Q: What does ML-r²SCAN+rVV10 with HSE06 band edges give for I$\bar{4}$2m Cu$_{2}$ZnGeSe$_{4}$(001) with a P6$_{3}$/mmc Ru(0001) overlayer (remark: this method failed a lab check)?
A: The electron barrier is 0.2 eV.

Task: estimate the ML-DFT-r2SCAN result for Yb3Ge5 on 3C-SiC(001).
Answer: interface energy 2.0 J/m²